Machine-learning estimates, not calculations

When interstitial K next to interstitial N in ZnTe [F-43m] is calculated with estimated DFT-HSE06, the association energy (positive means attraction) for $\mathrm{K_{i}}$ (q = +1) + $\mathrm{N_{i}}$ (q = -1) → ($\mathrm{K_{i}}$–$\mathrm{N_{i}}$) (q = 0) is 0.7 eV. When the barium-phosphorus pair ($\mathrm{Ba_{Al}}$–$\mathrm{P_{N}}$) in wurtzite aluminium nitride is calculated with ML-predicted DFT-HSE06, the association energy (positive means attraction) for $\mathrm{Ba_{Al}}$ (q = -1) + $\mathrm{P_{N}}$ (q = 0) → ($\mathrm{Ba_{Al}}$–$\mathrm{P_{N}}$) (q = -1) is -0.1 eV.